Properties predicted by machine learning for materials that may not exist.

Calculations on tetragonal CrOS2F [P4/mmm] with ML-r2SCAN yield an absorption cross section per unit volume of a small sphere in water from 700 to 1350 nm of 6.86 μm²/μm³. Calculations on tetragonal Ti2VZn [P4/mmm] with ML-r2SCAN yield an absorption cross section per unit volume of a small sphere in water from 700 to 1350 nm of 4.40 μm²/μm³. Calculations on orthorhombic ZnCo4PdPt4 [C222] with ML-r2SCAN yield an absorption cross section per unit volume of a small sphere in water from 700 to 1350 nm of 3.54 μm²/μm³. With ML-r2SCAN+rVV10, we obtain for monoclinic Y4AsGaSe2 [P2/m] an absorption cross section per unit volume of a small sphere in water from 700 to 1350 nm of 9.6 μm²/μm³. Calculations on Ru3TaMn4 [P4/mmm] with ML-r2SCAN yield an absorption cross section per unit volume of a small sphere in water from 700 to 1350 nm of 3.66 μm²/μm³. Calculations on Tl6AsS3Se2 [C2/m] with ML-r2SCAN yield an absorption cross section per unit volume of a small sphere in water from 700 to 1350 nm of 6.84 μm²/μm³. Calculations on tetragonal ZrZn2Al6 [P4/mmm] with ML-r2SCAN yield an absorption cross section per unit volume of a small sphere in water from 700 to 1350 nm of 2.53 μm²/μm³. With ML-r2SCAN, we obtain for tetragonal Ta2Ni2Ir [P4/mbm] an absorption cross section per unit volume of a small sphere in water from 700 to 1350 nm of 4.29 μm²/μm³. With ML-r2SCAN, we obtain for cubic AcAu2NiSi [P-43n] an absorption cross section per unit volume of a small sphere in water from 700 to 1350 nm of 6.50 μm²/μm³. With ML-r2SCAN, we obtain for TiNbRh2 [Fm-3m] an absorption cross section per unit volume of a small sphere in water from 700 to 1350 nm of 4.69 μm²/μm³. Calculations on AcMgAl2Zn3Fe3 [P2/m] with ML-r2SCAN yield an absorption cross section per unit volume of a small sphere in water from 700 to 1350 nm of 4.67 μm²/μm³. Calculations on SrY4Ag5 [P4/mmm] with ML-r2SCAN yield an absorption cross section per unit volume of a small sphere in water from 700 to 1350 nm of 7.65 μm²/μm³.